| crystal | method | remark | result |
|---|---|---|---|
| cubic BAs(100)/tetragonal MnO<sub>2</sub>(100) stack | ML-r²SCAN+rVV10 | this method failed a lab check | work of separation 2.9 J/m² |
| monolayer ZrS2 on Ta(100) | ML-r²SCAN+rVV10 with HSE06 band edges | this method failed a lab check | electron barrier 0.7 eV |